Estimates from a network trained on simulations for materials that may not exist

Crystal, Symmetry, Functional, Long-wavelength birefringence
MgRuTeO₆, P4₂nm, ML-r²SCAN+U shifted to the HSE06 gap, 0.15
Bi₂Te₂IBr, P3m1, ML-r²SCAN+rVV10 shifted to the HSE06 gap, 0.23
Si₃Ge₉Bi₁₆O₄₆, P1, ML-r²SCAN shifted to the HSE06 gap, 0.04
Ho₂CuSi₄O₁₂, P6₃mc, ML-r²SCAN shifted to the HSE06 gap, 0.025